These calculated values have been blurred a little, so none is exact

formula	case	functional	remark	result
monoclinic HfO2	silicon-silicon pair (Si(Hf)–Si(Hf))	approximate HSE	some electrons of Si_Hf–Si_Hf(-4) may be the host's own; Si_Hf–Si_Hf(-4) may not be converged	transition level (-2/-4) above E_v 4.88 eV
4H-SiC	pair made of chlorine incorporated on the carbon sublattice and vanadium incorporated on the silicon sublattice	approximate HSE	-	binding energy of the complex (isolated defects minus complex) for (Cl(C)–vanadium(Si))^{+1} from Cl(C)^{+2} + vanadium(Si)^{-1} 2.27 eV